Estimates, from a fitted model

Table. ML-estimated bandgap [eV].
K₁.₈Rb₀.₂MgS₂ 3.8
P21/c H3BN2 5.6
B3KPS10Ti 2.1
CdI₁.₉₈Cl₀.₀₂ 3.6
K₂ZnCoSe₂S 1.9
Ba₃CaIrO₆ 0.9
BaSc3BiS2F10 3.4
Ag0.95K0.05Br 2.6
KAsPbS₄ 2.0
ZnAl₁.₉₄Ga₀.₀₆Se₄ 3.4
Rb₂FeGe₃Se₈ 1.8
Al₁.₇In₀.₃Se₄Zn 3.0
Y₀.₁₃Ga₀.₈₇N 3.2
Ba2PrTaO6 4.3
EuS₀.₉₂Te₀.₀₈ 1.7
monoclinic Zn₃RhSe₃F₃ (C2/m) 1.8
Sr₃YNb₃O₁₂ 4.2
Tb0.08VBi0.92O4 2.6
Ge₀.₉Sb₀.₁Se 1.3
CaIN 3.0
Sr2AlVO6 2.4
Rb₂SiCdS₄ 3.5
Mo₀.₂W₀.₈S₂ 2.1
Ti₀.₉Sn₀.₁O₂ 3.2
Cs₂P₁.₆Ge₀.₄PdSe₆ 1.6
K₄Mo₅P₂O₂₂ 3.3
Cs₃HGeS₂I₂O₆ 4.0
CdCu₂GeS₃.₃Se₀.₇ 1.9
orthorhombic Br₃CdRb₀.₉₇K₀.₀₃ (Pnma) 4.0
CuIn₀.₈Al₀.₂S₂ 1.7
Re₃S₄Cl 1.8
Dy1.95Er0.05O3 5.1